Properties predicted by machine learning (not simulated directly):

With ML-r2SCAN+rVV10, we obtain for a neutral Br vacancy in Na2PBr5 (C2) a M_tot(with vacancy) − M_tot(pristine) of 0.949 μ_B.